Machine-learning estimates, not calculations

Task: estimate the ML-estimated r2SCAN result for interstitial bromine (Br(i)) diffusion in zinc-blende gallium phosphide (charge state -1).
Answer: migration barrier 0.89 eV

Q: What does surrogate HSE06 give for silver incorporated on the hafnium sublattice paired with nitrogen incorporated on the oxygen sublattice in monoclinic hafnium oxide?
A: The binding energy (positive = bound) for Ag(Hf)^{2-} + N(O)^{2+} ⇌ (Ag(Hf)–N(O))^{0} is 2.98 eV.

Task: estimate the estimated HSE06 result for titanium incorporated on the gallium sublattice paired with an interstitial nitrogen atom in β-gallium oxide (C2/m).
Answer: binding energy (positive = bound) for EF at midgap 0.06 eV

Q: What does ML-estimated HSE06 give for lithium incorporated on the magnesium sublattice paired with nitrogen incorporated on the oxygen sublattice in rock-salt magnesium oxide (remark: shallow levels aren't counted)?
A: The trap level Et − Ev (4+/3+) is 0.1 eV.

Q: What does surrogate HSE06 give for rhenium incorporated on the gallium sublattice paired with titanium incorporated on the indium sublattice in monoclinic IGZO (P2/m) (an ordered alloy) (remark: shallow levels aren't counted)?
A: The trap level Et − Ev (3+/2+) is 2.06 eV.

Task: estimate the ML-predicted HSE06 result for rhenium incorporated on the gallium sublattice paired with sulfur incorporated on the arsenic sublattice in zinc-blende gallium arsenide (F-43m) (remark: shallow levels aren't counted).
Answer: trap level Et − Ev (1+/0) 0.88 eV

Q: What does ML-HSE06 give for rhenium incorporated on the lanthanum sublattice paired with silicon incorporated on the lanthanum sublattice in A-lanthanum oxide (remark: shallow levels aren't counted)?
A: The trap level Et − Ev (2+/1+) is 3.72 eV.

Q: What does estimated HSE06 give for interstitial hafnium (Hf(i)) diffusion in bulk 2H-tungsten disulfide (charge state +2)?
A: The migration barrier is 1.63 eV.